These calculated values have been blurred a little, so none is exact.

We consider the HfSiO4/Sr3Ba interface (remark: a learned potential made the glass), for which the approximate DFT-r2SCAN unrelaxed W_sep is 3.4 J/m².
System: the HfO2/Ni3Lu interface (remark: a learned potential made the glass); functional: approximate DFT-r2SCAN; unrelaxed W_sep: about 2.57 J/m².
The unrelaxed W_sep obtained with approximate DFT-r2SCAN for the Al2O3/Nb3Ni interface (remark: a learned potential made the glass) is about 3.15 J/m².
Approximate DFT-r2SCAN predicts the unrelaxed W_sep for the Al2O3/Pt3Ru interface (remark: a learned potential made the glass) to be 1.47 J/m².
The approximate DFT-r2SCAN data give the unrelaxed W_sep for the Al2O3/Mo3Mn interface (remark: a learned potential made the glass) as 2.28 J/m².
In this work, the unrelaxed W_sep for the ZrO2/crystalline MoZr interface, with 4.5 O/nm² at the interface (remark: a learned potential made the glass) at the approximate DFT-r2SCAN level is 3.94 J/m².
The predicted unrelaxed W_sep for the Al2O3/crystalline Ta3Mo interface, with 7 O/nm² at the interface (remark: a learned potential made the glass), using approximate DFT-r2SCAN, is about 2.16 J/m².
The unrelaxed W_sep for crystalline Rh3Pt on amorphous Al2O3 with 2 O/nm² between them (remark: a learned potential made the glass), according to approximate DFT-r2SCAN, is 1.39 J/m².
